- BaLaGdNiO5 (P-1): ML-r2SCAN+U hole effective mass 1.44 mₑ
- RbTe2Y (#166): ML-r2SCAN+rVV10 hole effective mass 0.52 mₑ
- HfTa(PO4)3 (R3c): ML-r²SCAN hole effective mass 5.9 mₑ
- Br6MnPb2 (#12): ML-r2SCAN+U+rVV10 hole effective mass 1.83 mₑ
- Ca9Co7Ge2O26 (#3): ML-r2SCAN+U hole effective mass 4.9 mₑ
- K3Ca2US6 (C2/m): ML-r2SCAN+rVV10 hole effective mass 26.0 mₑ
- C4H12O10Sr (#2): ML-r2SCAN+rVV10 hole effective mass 11.1 mₑ
- Ga7H12Li2O11S (#2): ML-r2SCAN+rVV10 hole effective mass 7.0 mₑ
- BiFS (#186): ML-r²SCAN hole effective mass 1.02 mₑ
- CsGaGeO4 (P-1): ML-r²SCAN hole effective mass 8.9 mₑ
- Bi2CdO6Pb (#146): ML-r²SCAN hole effective mass 4.3 mₑ
- AuGaI3Br (P1): ML-r2SCAN+rVV10 hole effective mass 1.34 mₑ
- Ca2O5Zn3 (#71): ML-r²SCAN hole effective mass 1.26 mₑ
- Fr2SO2F4 (P21): ML-r2SCAN+rVV10 hole effective mass 20.7 mₑ
- AlGaS2 (#12), carriers: holes: ML-HSE06 with spin-orbit coupling where it matters, averaged at 300 K, over all directions HSE06 mean hole effective mass mh* 0.63 mₑ
- C10H11N3O3 (#2): ML-r2SCAN+rVV10 hole effective mass 8.3 mₑ